Approximate values: calculated results with some random noise added.

When Mn_Ga or Mn_In at the In0.5Ga0.5P/GaAs(001) interface (incorporated dose: 1.56x10^14 at/cm2) is treated with approximate hybrid DFT (HSE06), the site energy when replacing gallium in the interior of In0.5Ga0.5P, with the main interface site taken as zero is 0.10 eV.
The dopant energy on the Si lattice site in the third Si atomic layer from the interface, relative to the primary interface site that approximate DFT (r2SCAN) assigns to Bi in place of Ge or Si at the interface of Si0.5Ge0.5 on Si(111) (1.95×10¹⁴ per cm²) (remark: the alloy is an ordered stand-in) is about 0.0 eV.
Method: approximate hybrid DFT (HSE06); property: site energy w.r.t. the main interface site (substituting for Ga, 1st GaAs atomic layer); structure: Zn in place of Ga or In at the interface of In0.25Ga0.75As on GaAs(001) (1.56×10¹⁴ per cm²); value: 0.1 eV.
Approximate DFT (r2SCAN) site energy when replacing nitrogen in the interior of In0.25Ga0.75N, with the main interface site taken as zero for sulfur occupying the nitrogen site at the boundary between the In0.25Ga0.75N layer and the underlying GaN(0001) (incorporated dose: 2.85x10^14 at/cm2): about 0.15 eV.
Modelling phosphorus substituted for germanium or silicon at the interface of Ge grown on Si(111) (incorporated dose: 1.95x10^14 at/cm2) with approximate hybrid DFT (HSE06), one finds that the E(Si site, 2nd atomic layer of Si) − E(main interface site) is 0.0 eV.
For Se substituting for Ge or Si at the Si/Si0.75Ge0.25(001) interface (incorporated dose: 1.66x10^14 at/cm2) (remark: the alloy is an ordered stand-in), approximate hybrid DFT (HSE06) gives the site energy w.r.t. the main interface site (substitutional, bulk-like Si) as 0.09 eV.
Density functional theory with approximate DFT (r2SCAN) puts the site energy when replacing gallium in the interior of Al0.5Ga0.5As, with the main interface site taken as zero for Sc_Al or Sc_Ga at the Al0.5Ga0.5As/GaAs(001) interface (incorporated dose: 1.56x10^14 at/cm2) at -0.05 eV.
The energy difference ΔE (Ge site in the 2nd Si0.5Ge0.5 atomic plane minus main interfacial site) that approximate hybrid DFT (HSE06) assigns to Si0.5Ge0.5 on Ge(001) with a substitutional C impurity (Ge or Si site) at the interface (incorporated dose: 1.55x10^14 at/cm2) (remark: the alloy is an ordered stand-in) is 0.1 eV.
The approximate DFT (r2SCAN) result for the ΔE vs. main interface site (Si site, 3rd atomic layer of Si0.75Ge0.25) of Ga substituting for Ge or Si at the Si/Si0.75Ge0.25(001) interface (incorporated dose: 1.66x10^14 at/cm2) (remark: the alloy is an ordered stand-in) is about 0.03 eV.
Evaluating the site energy when replacing gallium in the interior of Al0.25Ga0.75As, with the main interface site taken as zero for Si_Al or Si_Ga at the Al0.25Ga0.75As/GaAs(001) interface (incorporated dose: 1.56x10^14 at/cm2) with approximate DFT (r2SCAN) gives about 0.0 eV.
Modelling substitutional S on Ge or Si sites at the Si0.75Ge0.25/Si(001) interface (incorporated dose: 1.69x10^14 at/cm2) (remark: the alloy is an ordered stand-in) with approximate DFT (r2SCAN), one finds that the site energy when replacing silicon in the interior of Si0.75Ge0.25, with the main interface site taken as zero is 0.08 eV.
Checked the approximate hybrid DFT (HSE06) site energy when replacing germanium in the interior of Si0.5Ge0.5, with the main interface site taken as zero for Si0.5Ge0.5 on Ge(001) with a substitutional Sb impurity (Ge or Si site) at the interface (incorporated dose: 1.55x10^14 at/cm2) (remark: the alloy is an ordered stand-in) and got about -0.09 eV.
Within approximate DFT (r2SCAN), the relative energy (Ge-site substitution in the 6th Si0.75Ge0.25 atomic layer vs. main interfacial site) for S substituting for Ge or Si at the Si/Si0.75Ge0.25(001) interface (incorporated dose: 1.66x10^14 at/cm2) (remark: the alloy is an ordered stand-in) comes to -0.03 eV.
Note that the approximate DFT (r2SCAN) site energy when replacing germanium in the interior of Si0.75Ge0.25, with the main interface site taken as zero for substitutional Ga on Ge or Si sites at the Si0.75Ge0.25/Si(110) interface (incorporated dose: 1.19x10^14 at/cm2) (remark: the alloy is an ordered stand-in) is about -0.05 eV.
Entry for Cd_Ga or Cd_In at the In0.25Ga0.75As/GaAs(001) interface (incorporated dose: 1.56x10^14 at/cm2): approximate hybrid DFT (HSE06) site energy when replacing gallium in the interior of In0.25Ga0.75As, with the main interface site taken as zero = about -0.04 eV.
Estimated site energy when replacing arsenic in the interior of GaAs, with the main interface site taken as zero for tellurium occupying the arsenic site at the boundary between the Al0.5Ga0.5As layer and the underlying GaAs(001) (incorporated dose: 1.56x10^14 at/cm2) (approximate hybrid DFT (HSE06)): -0.02 eV.
